Within ML-HSE06 + SOC, the junction between Ge1−xSnx (x = 0.125) and AlxGa1−xSb (x = 0.1875) on GaAs(110) (remark: this method failed a lab check) is found to have a band offset CBM(second layer) − CBM(first layer) of 0.14 eV.